Neural-network predictions for known or invented materials (not simulated directly):

[ML-DFT (r2SCAN)] Al3IrO (#176): plasma frequency = 3.49 eV
[ML-DFT (r2SCAN)] Al2CoCu6Ni3Pt24 (R3m): plasma frequency = 4.06 eV
[ML-DFT (r2SCAN)] TaVFe4 (#216): plasma frequency = 3.44 eV
[ML-DFT (r2SCAN)] Mg4FeRh5 (P4/mmm): plasma frequency = 5.33 eV